Neural-network predictions (not first-principles results).

Task: estimate the ML-DFT-r2SCAN result for ScZr₄Cr₅ [#123].
Answer: free-carrier plasma energy without interband screening 3.27 eV